Machine-learning estimates, not calculations

When SiC(111)B [F-43m]/cubic CaF₂(111) is calculated with ML-predicted r²SCAN+rVV10, the interface separation energy is 0.6 J m⁻².

We ran ML-predicted r²SCAN+rVV10 on face-centered cubic Ni(110)/cubic YZn(100) and found that its interface separation energy is 4.4 J m⁻².